# Neural-network predictions for possibly hypothetical materials (not first-principles results)

ML-r2SCAN+rVV10 run on orthorhombic TaAg8Ge3Se7S6 [Pmmm, orthorhombic], (110)-oriented surface finished: E_surf = 0.37 J/m^2
ML-r2SCAN with HSE06's shift run on amorphous Ge81Sc14Y5 oxynitride with 25% N (remark: a learned potential made the glass; this method failed a lab check) finished: estimated optical band gap (Tauc) = 3.80 eV
ML-DFT (r2SCAN) run on rhombohedral GaGeCN [R3m, rhombohedral], (10-17)-oriented surface finished: E_vac − E_VBM = 5.36 eV
ML-r2SCAN+rVV10 run on triclinic Ga2Si4O11 [P-1, triclinic], interchange of one Ga atom and one Si atom, charge: 0 finished: antisite pair formation energy (nearby sites) = 0.82 eV